Estimates, from a fitted model

# ML-estimated refractive index; ML-estimated thermal conductivity [W/(m K)]; ML-estimated Debye characteristic temperature [K]; ML-estimated mean atomic volume [Å³]; ML-estimated highest optical mode frequency [THz]
NbCeSO₆ | 1.91 1.94 365 13.97 33
Cu₃Cs₂GeF₁₂ | 1.45 1.32 246 16.02 19
lithium potassium tungstate (KLiWO₄) | 1.62 1.79 245 16.67 29
Mg₂Na₂Se₃O₁₂ | 1.62 2.60 418 12.65 30
Au₆C₆CoK₃ | 2.47 2.97 189 21.2 45
cubic Ga₂Ba₃Ge₃O₁₂ (space group Ia3̄d) | 1.82 3.38 417 14.19 25
Na₂H₂SO₅ | 1.46 1.55 386 11.37 82
monoclinic InCsO₂ (space group C2/c) | 1.87 2.82 234 20.3 18
Zn2Rb2Se2O7 | 1.67 1.12 248 17.66 24
Be₁₇Sr₁₂O₂₉ | 1.73 4.59 544 12.13 30
CdN₂H₆Br₂ | 1.74 1.47 226 13.57 76
CoCrH₂O₅ | 2.02 2.39 386 10.58 67
tetragonal Ca₂TiSi₂O₈ (space group P4bm) | 1.76 2.34 507 12.41 31
hexagonal WKCsP₂O₉ (space group P6₅) | 1.69 1.59 308 16.21 37
Tl₂ZnS₂O₁₄Ag₁₂ | 2.21 0.56 197 15.28 26
K₃SbSe₄₀W₁₂ | 3.28 1.04 145 26.9 11
Ge₃In₂Mg₃O₁₂ | 1.83 4.98 524 11.18 25
CdSi₂B₂O₈ | 1.67 3.97 614 10.28 37
TiOSe | 3.14 4.20 298 17.16 17
SrMgSMo2O11 | 1.80 1.91 367 13.74 35
BaCaC₁.₉₆Ge₀.₀₄O₆ | 1.66 1.64 375 13.26 45
MgZn4Se5 | 2.39 4.39 266 23.4 9.2
Y0.9Gd0.1Cl3 | 1.69 1.33 210 29.4 9.0
SrSi₀.₉₆Li₀.₀₄O₃ | 1.63 2.58 495 14.35 32
NaFeHPO5 | 1.80 3.84 519 10.41 65
Mg3SiO4I2 | 1.78 2.51 310 18.95 31
Cs0.9Rb0.1GaGeO4 | 1.65 2.35 291 17.66 27
KCaTi2SN3 | 2.64 4.46 426 16.16 24
Na0.98Al0.6Co0.4O2 | 1.86 4.93 640 10.03 20
GaLaBa₃O₆ | 2.01 1.21 320 17.31 19
monoclinic SrP₂O₄ (space group C2) | 1.66 2.73 345 15.27 32
Zn₃As₂H₄O₁₀ | 1.69 2.37 370 11.00 77